Within ML-r2SCAN meta-GGA, amorphous Si₀.₆₆Y₀.₃₄O₀.₇N₀.₇₆ (remark: a learned potential made the glass) is found to have a total dielectric constant (electronic + ionic) of 11.9.